Rough figures, taken from calculations and perturbed at random

2H-AlN, N(i)–S(N) | approximate hybrid DFT (HSE06) | (1+/0) donor level above the valence band 1.39 eV